ML-r2SCAN+rVV10 predicts that C$_{4}$H$_{14}$Cl$_{5}$N$_{2}$Al [Ibam] has a density of states effective mass for electrons of 0.92 m_0.
ML-r2SCAN+rVV10 gives MgSe (magnesium selenide) [P2/m] a density of 3.64 g/cm³.